- GaPSb (31.25% Sb)/InAlP (56.25% In) on Al0.5Ga0.5P(001): ML-HSE06 + SOC (remark: this method failed a lab check) electron barrier from the first layer into the second -0.21 eV
- Nd3PbN (310) (#221): ML-r²SCAN surface energy 1.02 J/m2
- P42/nmc ZrO2(001) on R-3c Ga2O3(01-12): ML-r2SCAN+rVV10 with HSE06 band edges valence offset (film less substrate) -0.16 eV
- SrPt4Au (11-22) (#187): ML-GGA-PBEsol surface energy 1.58 J/m2